Estimated by a model fitted to DFT

niobium (100) [Im$\bar{3}$m]/cobalt monogermanide (100) [C2/m] interface by ML-estimated r2SCAN+rVV10 -> ideal work of separation 3.9 J m-2
cesium fluoride (100) [Fm$\bar{3}$m]/TlAsS$_{2}$ (001) [P2$_{1}$/c] interface by ML-estimated r2SCAN+rVV10 -> ideal work of separation 0.3 J m-2
titanium (10$\bar{1}$0) [P6$_{3}$/mmc]/HfW$_{2}$ (111) [Fd$\bar{3}$m] interface by ML-estimated r2SCAN+rVV10 -> ideal work of separation 5.61 J m-2
TiIr$_{3}$ (110) [Pm$\bar{3}$m]/ZrRu (110) [Pm$\bar{3}$m] interface by ML-estimated r2SCAN+rVV10 -> ideal work of separation 5.28 J m-2
hafnium ditelluride (0001) [P$\bar{3}$m1]/ditellurium pentoxide (10$\bar{1}$) [P2$_{1}$] interface by ML-estimated r2SCAN+rVV10 (remark: this method failed a lab check: work of separation) -> ideal work of separation 0.22 J m-2
PrMg (110) [Pm$\bar{3}$m]/YbIn (110) [Pm$\bar{3}$m] interface by ML-estimated r2SCAN+rVV10 -> ideal work of separation 2 J m-2
Pm-3m TlBr(110) on P4mm BaTiO3(110) by ML-estimated r2SCAN+rVV10 -> ideal work of separation 0.86 J m-2
niobium (110)/Re-ended rhenium diboride-structured rhenium diboride (0001) interface by ML-estimated r2SCAN+rVV10 (remark: this method has passed no lab check, and failed one on pairs that react) -> ideal work of separation 5.42 J m-2